Compound & Symmetry & Functional & Intensity reflection coefficient at 450 nm [%] \\
\hline
Au3PdSiSn3 & Cm, No. 8 & ML-r2SCAN meta-GGA & 67 \\
Co4Ni8Rh & C2/m, No. 12 & ML-r2SCAN meta-GGA & 66 \\
Ru2GeSi & P4mm & ML-r2SCAN meta-GGA & 48 \\
Ag8CrMnY10 & P-43m, No. 215 & ML-r2SCAN meta-GGA & 37 \\
B2IrMg3Rh2RuY4 & P-62m, No. 189 & ML-r2SCAN meta-GGA & 50 \\
In12MgZn6 & R-3, No. 148 & ML-r2SCAN meta-GGA & 87 \\
Ge2Ni2Y & P4/nmm, No. 129 & ML-r2SCAN meta-GGA & 39 \\
CoNiZn & P-3m1, No. 164 & ML-r2SCAN meta-GGA & 55 \\
MgNdP & P63/mmc, No. 194 & ML-r2SCAN meta-GGA & 37 \\
Ag2Ga8Pd & C2/m, No. 12 & ML-r2SCAN meta-GGA & 75 \\
BaPt2Zn & Pmmn & ML-r2SCAN meta-GGA & 45 \\
Fe2Pd15Rh4Ru3Ti6 & P4/mmm, No. 123 & ML-r2SCAN meta-GGA & 65 \\
Ba3PdSr & Pm-3m, No. 221 & ML-r2SCAN meta-GGA & 39 \\
Ca5Cu11Rh4 & Immm & ML-r2SCAN meta-GGA & 54 \\
BaLa2Ru & P-3m1 & ML-r2SCAN meta-GGA & 52 \\
Hf4AuMgN2 & P-6m2 & ML-r2SCAN meta-GGA & 48 \\
AuLaNbRu & F-43m, No. 216 & ML-r2SCAN meta-GGA & 54 \\
Pt2Zn4CoAl & P-6m2 & ML-r2SCAN meta-GGA & 52 \\
As3Au2Pd6Rh & P-3, No. 147 & ML-r2SCAN meta-GGA & 50 \\
Rh2CuBi & C2/m & ML-r2SCAN meta-GGA & 51 \\
Ir3Os4Si4Y5Zn18 & Pc, No. 7 & ML-r2SCAN meta-GGA & 49 \\
GeHoMn & P-62m, No. 189 & ML-r2SCAN meta-GGA & 45 \\
CaLi8Co2 & C2/m & ML-r2SCAN meta-GGA & 63 \\
HfSeTe & R-3, No. 148 & ML-r2SCAN+rVV10 & 25 \\